Machine-learning estimates for known or invented materials

We ran ML-r2SCAN on phosphorus dissolved at low concentration in metallic silver (Ag) and found that its solution enthalpy referenced to the pure solute element is 0.77 eV. We ran ML-r2SCAN on a dilute Cu solute in Zn [Fm-3m] and found that its solution enthalpy referenced to the pure solute element is 0.06 eV.